an ML model of a dielectric-dependent hybrid+SOC gives the Ca0.5Pb0.5Zr0.5Sn0.5O3–SrHfxSn1−xO3 (x = 0.25) heterointerface, coherently strained to (001)-oriented SrTiO3 (remark: this method failed a lab check) a ΔEc (SrHf0.25Sn0.75O3 relative to Ca0.5Pb0.5Zr0.5Sn0.5O3) of -0.32 eV.